Neural-network predictions for known or invented materials (not first-principles results):

ML-r²SCAN+rVV10 run on Rb2Li2SeO3 [Cmc21] finished: predicted bandgap = 2.57 eV
ML-HSE run on Ba12As2RhBr3N4 [P-1] finished: predicted bandgap = 1.47 eV